ML estimates for real and hypothetical materials.

scandium aluminum nitride ScAl<sub>2</sub>N<sub>3</sub> (space group #44)
functional: ML-HSE06 hybrid DFT
predicted bandgap: 3.69 eV

Ag3 F1 S1 (space group #204)
functional: ML-HSE06 hybrid DFT
predicted bandgap: 1.02 eV

Rb3BiPu3S8 (space group R-3m)
functional: ML-HSE06 hybrid DFT
predicted bandgap: 0.03 eV

HgNpCl6 (space group C2/m)
functional: ML-HSE06 hybrid DFT
predicted bandgap: 3.06 eV

As6 Mn3 S24 V1 (space group #146)
functional: ML-HSE06 hybrid DFT
predicted bandgap: 0.67 eV

Rb5Te2F2 (space group Cmce)
functional: ML-HSE06 hybrid DFT
predicted bandgap: 1.40 eV

Ga1 Ge1 Hg1 Li1 P2 S2 (space group #81)
functional: ML-HSE06 hybrid DFT
predicted bandgap: 2.29 eV

barium strontium copper telluride Ba<sub>3</sub>SrCu<sub>8</sub>Te<sub>8</sub> (space group #4)
functional: ML-HSE06 hybrid DFT
predicted bandgap: 1.39 eV

C2 Cs1 O6 Pr1 (space group #2)
functional: ML-HSE06 hybrid DFT
remark: 4f levels left out
predicted bandgap: 6.29 eV

rubidium palladium niobium telluride Rb<sub>2</sub>PdNbTe<sub>4</sub> (space group #187)
functional: ML-HSE06 hybrid DFT
predicted bandgap: 0.00 eV

NpO<sub>2</sub>F<sub>2</sub> (neptunyl fluoride) (space group #166)
functional: ML-DD-r2SCANH with spin-orbit coupling
predicted bandgap: 5.40 eV

Ba1 S8 Ta1 Tl3 Tm2 (space group #166)
functional: ML-HSE06+D3
remark: 4f levels left out
predicted bandgap: 1.31 eV

Sn6Te5O (space group C2/m)
functional: ML-HSE06 hybrid DFT
predicted bandgap: 0.00 eV

Cd1 Mg2 S1 Te2 (space group #36)
functional: ML-evGW0
predicted bandgap: 3.60 eV

silver hafnium molybdenum oxide Ag<sub>2</sub>HfMoO<sub>6</sub> (space group #14)
functional: ML-DD-r2SCANH with spin-orbit coupling
predicted bandgap: 2.40 eV

MgAlSnS4 (space group Imma)
functional: ML-HSE06 hybrid DFT
predicted bandgap: 0.00 eV